Estimated by a model fitted to DFT

We ran ML-r2SCAN+rVV10 on a Rh₂S₃(010) (Pbcn)/CsBr(110) (Pm3̄m) junction and found that its work of separation (WoS) is 0.4 J/m².